Properties predicted by machine learning.

Compound, Functional, Remark, Schottky barrier height for electrons [eV]
ML PbI2 on a Pt(100) electrode, ML-r2SCAN+rVV10 with HSE06 band edges, this method failed a lab check, 0.93
monolayer GeSe on Ir(111), ML-r2SCAN+rVV10 with HSE06 band edges, this method failed a lab check, 0.94
ML ZrSe2 on a Rh(111) electrode, ML-r2SCAN+rVV10 with HSE06 band edges, this method failed a lab check, 0.41
ML WS2 on an Ag(110) electrode, ML-r2SCAN+rVV10 with HSE06 band edges, this method failed a lab check, 0.39